Surrogate-model predictions

Crystal, Symmetry, Case, Method, Remark, Result
4H-silicon carbide, -, defect pair of a magnesium dopant on a silicon site and a ruthenium dopant on a carbon site (Mg_Si–Ru_C), ML-HSE06 hybrid DFT, shallow levels aren't counted, (-1/0) defect level above the top of the valence band 2.55 eV
alpha-alumina, -, defect pair of an iron dopant on an aluminum site and a silicon dopant on an aluminum site (Fe_Al–Si_Al), ML-estimated HSE06 hybrid DFT, shallow levels aren't counted, (+2/+3) defect level above the top of the valence band 0.06 eV
rutile GeO2, P42/mnm, Zr on Ge's site next to a vacancy of Ge, ML-estimated HSE06 hybrid DFT, shallow levels aren't counted, (-4/-3) defect level above the top of the valence band 2.1 eV
aluminum nitride, -, defect pair of a gallium dopant on a nitrogen site and a silicon dopant on an aluminum site (Ga_N–Si_Al), ML-estimated HSE06 hybrid DFT, shallow levels aren't counted, (+1/+2) defect level above the top of the valence band 1.53 eV